Estimated by a model fitted to DFT

estimated r2SCAN+rVV10 gives Fm-3m Th(100) on Cmc21 Si2N2O(010) (remark: this method failed a lab check: work of separation) a work of separation of 2.5 J/m^2.
estimated r2SCAN+rVV10 gives Pm-3m SrTiO3(100) on I4/mmm Rb2CaH4(001) a work of separation of 0.7 J/m^2.